Estimates from a network trained on simulations for real and hypothetical materials (not simulated directly)

When a neutral Ge vacancy in GeTe2 in P21/c (Ge-rich) is calculated with ML-r²SCAN+rVV10, the energy of formation is 1.09 eV.
We ran ML-r²SCAN+rVV10 with HSE06 band edges on monolayer PbI2 on NbN(100) (remark: this method failed a lab check) and found that its n-SBH is 0.09 eV.
We ran an ML model of the study of adsorption in HSE06 (starting from r²SCAN's structures) on the (001) surface of SbO(PO4) in P212121 and found that its H adsorption energy (HSE06) is -1.43 eV.
We ran ML-r²SCAN on amorphous Co50Cr41B9 (remark: a learned potential made the glass) and found that its ΔE_form is 0.25 eV per atom.
We ran ML-r²SCAN+rVV10 on the francium dysprosium sulfide FrDyS2 in R-3m and found that its effective mass of electrons is 0.47 m_0.
We ran ML-r²SCAN with HSE06 band edges on Ta3B4 on AlN(0001) (remark: this method failed a lab check) and found that its n-SBH is 2.83 eV.
We ran ML-r²SCAN+rVV10 on Al2GeTe in Pmc21 and found that its effective mass of electrons is 0.37 m_0.
We ran ML-r²SCAN on Zr7Sn8Ge7B21P21 in R3m (remark: without LO-TO splitting) and found that its highest optical phonon frequency at Γ is 805 1/cm.
When amorphous Ti-Bi-Zn-O (cation ratio Ti:Bi:Zn = 52:33:15) is calculated with ML-r²SCAN (remark: a learned potential made the glass), the static dielectric constant is 28.8.
When the calcium gallium fluoride CaGaF5 in C2/c is calculated with ML-r²SCAN, the electronic dielectric constant is 2.02.
We ran ML-r²SCAN+rVV10 on R-3m RbTmS2(10-14) on F-43m TbNiSb(110) (remark: this method failed a lab check) and found that its ideal work of separation (W_sep) is 0.87 J/m2.
We ran ML-r²SCAN, quasi-harmonic to first order on BrGeHf in C2/m and found that its mean linear thermal expansion coefficient at 300 K from r2SCAN is 14.1 10⁻⁶/K.